Estimated by a model fitted to DFT

compound; system; method; binding energy of the neutral pair [eV]
2H-WS2; Mo atom occupying a W site next to Se substituting for S; ML-HSE06; -0.1